Compound  Space group  Functional  Elastic shear modulus [GPa]
Mg3RhGa  Pmmn, #59  ML-DFT-r2SCAN  30.5
Mn3Tl4Sb2S5O5  P2_1, #4  ML-r²SCAN+U  10.0
Sr2La2Al2Ga11  Fm-3m, #225  ML-DFT-r2SCAN  36.4
BaAl2Te4  I422  ML-r²SCAN+rVV10  16.2